Rough figures, taken from calculations and perturbed at random

According to approximate HSE06, W at a site normally held by Hf in the first coordination shell of Al on the Hf sublattice in HfZrO4 (Pc) (an ordered alloy) (remark: some electrons of Al_Hf–W_Hf(-4) may be the host's own; Al_Hf–W_Hf(-4) may not be converged; some electrons of Al_Hf–W_Hf(-5) may be the host's own; Al_Hf–W_Hf(-5) may not be converged) has a -4/-5 thermodynamic level (from VBM) of 5.06 eV.

According to approximate HSE06, the 1NN complex of a single Si atom replacing Al with a vacancy left by a missing Al atom in sapphire (Al2O3) (remark: Si_Al–v_Al(+3) can rearrange into a lower defect; the host may rearrange around Si_Al–v_Al(+3); Si_Al–v_Al(+2) can rearrange into a lower defect; the host may rearrange around Si_Al–v_Al(+2); Si_Al–v_Al can rearrange into a lower defect) has a (+3/+2) level measured from the valence band maximum of 0.76 eV.

According to approximate HSE06, the complex formed by carbon-site fluorine and silicon-site vanadium in 4H-silicon carbide (remark: F_C–vanadium_Si(+4) may not be converged) has a transition level above valence band (+4/+3) of 0 eV.

According to approximate HSE06, Y substituting for Hf with Ti on the Hf sublattice as its nearest neighbour in monoclinic HfO2 (P21/c) has a ε(-1/-2) − E_V of 3.75 eV.

At the approximate HSE06 level, one Ga atom in place of a host Al atom next to an empty N lattice site in wurtzite AlN (remark: at or just beyond a band edge in HSE06) shows a -2/-3 level relative to the VBM of 5.76 eV.